Surrogate-model predictions

Ta2Ni (101) [I4/mcm] on a Hf5Al3N (10-11) [P6_3/mcm] substrate
functional: surrogate r²SCAN+rVV10
separation work: 4.58 J m⁻²

P63/mmc ZrNi3(0001) on P4/mmm FePd(101)
functional: surrogate r²SCAN+rVV10
separation work: 4 J m⁻²

CrB4 (001) [Pnnm] on a CoSn (20-21) [P6/mmm] substrate
functional: surrogate r²SCAN+rVV10
separation work: 3.19 J m⁻²

P4/mmm MnPd(110) on P-3m1 PdTe2(0001)
functional: surrogate r²SCAN+rVV10
separation work: 1.79 J m⁻²

Ti3O (0001) [P-31c] on a SrCaSi (100) [Pnma] substrate
functional: surrogate r²SCAN+rVV10
remark: this method failed a lab check: work of separation
separation work: 1.16 J m⁻²

Pd (111) [Fm-3m] on an YbIn (111) [Pm-3m] substrate
functional: surrogate r²SCAN+rVV10
separation work: 3.56 J m⁻²

Co2Si (001) [Pnma] on a CuS (0001) [P6_3/mmc] substrate
functional: surrogate r²SCAN+rVV10
separation work: 2.21 J m⁻²

LaGa2 (10-12) [P6/mmm] on a Ti3AlC (110) [Pm-3m] substrate
functional: surrogate r²SCAN+rVV10
separation work: 2.95 J m⁻²

P63/mmc Na3P(0001) on F-43m AlSb(111)A
functional: surrogate r²SCAN+rVV10
separation work: 1.02 J m⁻²

Mo3Si (100) [Pm-3n] on a BaSnF6 (01-12) [R-3] substrate
functional: surrogate r²SCAN+rVV10
remark: this method failed a lab check: work of separation
separation work: 0.74 J m⁻²

RuO2 (101) [P4_2/mnm] on an AgAlSe2 (101) [I-42d] substrate
functional: surrogate r²SCAN+rVV10
remark: this method failed a lab check: work of separation
separation work: 1.19 J m⁻²

Pm-3m ZrIr3(100) on I213 Hg3S2Cl2(100)
functional: surrogate r²SCAN+rVV10
remark: this method failed a lab check: work of separation
separation work: 3.05 J m⁻²